Compound & Symmetry & System & Functional & Remark & E(1-/0) - E$_{VBM}$ [eV] \\
\hline
Ag$_{2}$MgHfS$_{4}$ & I$\bar{4}$ & Sb-on-Hf substitution (SbHf) & ML-r2SCAN with HSE06 band edges & further charges may be stable & 1.83 \\
Sr2GeO4 & Pnma & Al on Ge's site & ML-HSE06 & further charges may be stable & 1.45 \\
BeSiN$_{2}$ & Pna2$_{1}$ & N on the Si site (NSi) & ML-HSE06 & further charges may be stable & 3.49 \\
SrSnTeO$_{6}$ & P312 & Al-on-Sn substitution (AlSn) & ML-HSE06 & further charges may be stable & 1.25 \\
MgS & R3m & Sb-on-S substitution (SbS) & ML-HSE06 & further charges may be stable & 2.36 \\
BiSb3O9 & P21/m & Ni on O's site & ML-HSE06 & further charges may be stable & 2.98 \\
Ca2MgAs2 & Cmc21 & C on As's site & ML-r2SCAN+rVV10 with HSE06 band edges & further charges may be stable & 0.49 \\
YAl$_{3}$(BO$_{3}$)$_{4}$ & R32 & F-on-O substitution (FO) & ML-DD-RSH-CAM & further charges may be stable & 7.64 \\
Ca$_{6}$Sb$_{2}$AsP & P2$_{1}$/c & Li-on-Ca substitution (LiCa) & ML-r2SCAN+rVV10 with HSE06 band edges & further charges may be stable & 0.27 \\
KGaThBr$_{6}$ & P$\bar{3}$1c & missing Ga atom (VGa) & ML-HSE06 & further charges may be stable & 1.04 \\
MgCdTe$_{2}$ & P$\bar{4}$m2 & Mg on the Te site (MgTe) & ML-HSE06 & further charges may be stable & 2.11 \\
CaMgB$_{2}$O$_{5}$ & P$\bar{1}$ & missing B atom (VB) & ML-HSE06 & further charges may be stable & 2.49 \\
WMoSe$_{4}$ & Cmm2 & missing W atom (VW) & ML-HSE06 & further charges may be stable & 0.49 \\
La2W2O9 & P-1 & Ni on W's site & ML-r2SCAN with HSE06 band edges & further charges may be stable & 1.33 \\
CaCo2O4 & Pnma & Li on Co's site & ML-r2SCAN with HSE06 band edges & further charges may be stable & 0.93 \\
Al$_{4}$B$_{6}$O$_{15}$ & R3 & Mg-on-Al substitution (MgAl) & ML-r2SCAN with HSE06 band edges & further charges may be stable & 1.91 \\
Ca$_{6}$Au$_{2}$SO$_{9}$ & C2/m & missing O atom (VO) & ML-DD-RSH-CAM & further charges may be stable & 3.13 \\
K$_{3}$NaHf$_{2}$S$_{6}$ & C2/m & Na on the K site (NaK) & ML-HSE06 & further charges may be stable & 2.99 \\
Ag2GaInSe4 & I-4 & Ag on Ga's site & ML-HSE06 & further charges may be stable & 0.37 \\
MgBeS2 & Pna21 & S on Mg's site & ML-r2SCAN with HSE06 band edges & further charges may be stable & 2.32 \\
Sr$_{2}$CaBAsO$_{3}$ & P2$_{1}$2$_{1}$2$_{1}$ & O on the As site (OAs) & ML-r2SCAN with HSE06 band edges & further charges may be stable & 2.23 \\
Dy4N2Se3 & C2/c & Mn on Dy's site & ML-HSE06 & further charges may be stable; 4f levels left out & 0.73 \\
monoclinic InNbO$_{4}$ & - & Nb on the In site (NbIn) & ML-HSE06 & further charges may be stable & 4.47 \\
Cd$_{4}$SeS$_{3}$ & R3m & O-on-Se substitution (OSe) & ML-HSE06 & further charges may be stable & 2.25 \\